ML estimates for real and hypothetical materials.

[ML-DD-RSH-CAM] Bi2O2(SeO4) (space group Ccce, orthorhombic), Ca replacing O (CaO) (remark: further charges may be stable): (+1/0) CTL above the VBM = 2.87 eV
[ML-DD-RSH-CAM] Mg2V2O7 (space group P2_1/c, monoclinic), H interstitial (H_i) (remark: further charges may be stable): (+1/0) CTL above the VBM = 2.74 eV
[ML-HSE06] Ti3N4 (space group P6_3/m, hexagonal), Nb replacing Ti (NbTi) (remark: further charges may be stable): (+1/0) CTL above the VBM = 2.21 eV
[ML-HSE06] Cu2AcGaO4 (space group P-3m1), O vacancy (remark: further charges may be stable): (+1/0) CTL above the VBM = 0.96 eV
[ML-r2SCAN with HSE06 band edges] Cu2HfTe2Se (space group C2/m), F on Te's site (remark: further charges may be stable): (+1/0) CTL above the VBM = 0.82 eV
[ML-r2SCAN with HSE06 band edges] InTaO4 (space group C2/c, monoclinic), interstitial Ta (Ta_i) (remark: further charges may be stable): (+1/0) CTL above the VBM = 4.28 eV
[ML-r2SCAN with HSE06 band edges] BiVO4 (space group I4_1/a, tetragonal), W replacing vanadium (W_V) (remark: further charges may be stable): (+1/0) CTL above the VBM = 2.74 eV
[ML-HSE06] Sr2LiBP3 (space group P2_1/c, monoclinic), B-on-Sr antisite defect (BSr) (remark: further charges may be stable): (+1/0) CTL above the VBM = 0.86 eV
[ML-HSE06] Ag2CdSnSe2S2 (space group Fmm2, orthorhombic), Sr replacing Ag (SrAg) (remark: further charges may be stable): (+1/0) CTL above the VBM = 0.89 eV
[ML-r2SCAN with HSE06 band edges] MgSnF6 (space group R-3), F vacancy (remark: further charges may be stable): (+1/0) CTL above the VBM = 5.32 eV
[ML-r2SCAN with HSE06 band edges] AgAuO2 (space group P2_1/c, monoclinic), H interstitial (H_i) (remark: further charges may be stable): (+1/0) CTL above the VBM = 1.74 eV
[ML-r2SCAN+rVV10 with HSE06 band edges] Zn2SiS4 (space group P2_1/c, monoclinic), Zn-on-Si antisite defect (ZnSi) (remark: further charges may be stable): (+1/0) CTL above the VBM = 0.67 eV